Estimated by a model fitted to DFT

* ZrO2, interstitial Co with charge +1, tetragonal: ML-predicted HSE06 kinetic barrier to long-range diffusion 1.93 eV
* bixbyite Y2O3, 0 state of interstitially diffusing W: ML-estimated r2SCAN migration energy 1.93 eV
* TaC in Fm-3m, O on Ta moving with a neighbouring V_Ta, rock-salt: ML-predicted r2SCAN diffusion barrier 5.09 eV
* Si3N4 in P63/m, interstitially diffusing As, q = +3, β-phase: ML-r2SCAN migration barrier 0.25 eV
* HfO2 in P21/c, migration of interstitial iron, monoclinic, charge +2: ML-estimated r2SCAN hopping barrier for long-range diffusion 3.33 eV
* SiC in P63mc, N_i, q = -2, 4H: surrogate r2SCAN migration energy 2.2 eV
* Al2O3 in C2/m, Li migration by the vacancy mechanism, θ-phase, on Al's site, paired with a vacancy of Al, charge -5: ML-estimated r2SCAN long-range migration barrier 2.18 eV
* wurtzite AlN in P63mc, diffusion of interstitial vanadium, q=+3: ML-estimated HSE06 migration barrier 2 eV